At the ML-r²SCAN level, a crystalline TaZr/SiO2 gate stack (remark: a learned potential made the glass) shows a rigid work of separation of 3.06 J m⁻². At the ML-r²SCAN level, a largely disordered Ba3Al/SiO2 gate stack (remark: a learned potential made the glass) shows a rigid work of separation of 3.05 J m⁻². According to ML-r²SCAN, a largely disordered Be3Ir/Al2O3 gate stack (remark: a learned potential made the glass) has a rigid work of separation of 3.26 J m⁻². At the ML-r²SCAN level, a Fe3Al/ZrO2 gate stack, interfacial oxygen 2 nm⁻² (remark: a learned potential made the glass) shows a rigid work of separation of 2.84 J m⁻². At the ML-r²SCAN level, a crystalline Re3La/HfO2 gate stack (remark: a learned potential made the glass) shows a rigid work of separation of 3.27 J m⁻². According to ML-r²SCAN, a PtN/HfSiO4 gate stack (remark: a learned potential made the glass) has a rigid work of separation of 1.07 J m⁻². According to ML-r²SCAN, a crystalline NbRu/Al2O3 gate stack, interfacial oxygen 7 nm⁻² (remark: a learned potential made the glass) has a rigid work of separation of 2.20 J m⁻². At the ML-r²SCAN level, a crystalline NbAlC2/Al2O3 gate stack (remark: a learned potential made the glass) shows a rigid work of separation of 2.40 J m⁻². According to ML-r²SCAN, crystalline HfMoC2 on amorphous ZrO2 with 2 O/nm² between them (remark: a learned potential made the glass) has a rigid work of separation of 4.08 J m⁻². According to ML-r²SCAN, crystalline PdRu on amorphous Al2O3 (remark: a learned potential made the glass) has a rigid work of separation of 1.20 J m⁻². According to ML-r²SCAN, an IrMg/SiO2 gate stack (remark: a learned potential made the glass) has a rigid work of separation of 1.46 J m⁻². At the ML-r²SCAN level, a crystalline HfMoC2/HfO2 gate stack (remark: a learned potential made the glass) shows a rigid work of separation of 1.99 J m⁻². According to ML-r²SCAN, a crystalline Cu3Ni/Al2O3 gate stack, interfacial oxygen 4.5 nm⁻² (remark: a learned potential made the glass) has a rigid work of separation of 2.09 J m⁻². At the ML-r²SCAN level, a Re3Ni/HfO2 gate stack (remark: a learned potential made the glass) shows a rigid work of separation of 2.39 J m⁻². At the ML-r²SCAN level, a LaSi/SiO2 gate stack (remark: a learned potential made the glass) shows a rigid work of separation of 2.03 J m⁻². At the ML-r²SCAN level, a crystalline RuRhN2/HfO2 gate stack (remark: a learned potential made the glass) shows a rigid work of separation of 1.75 J m⁻².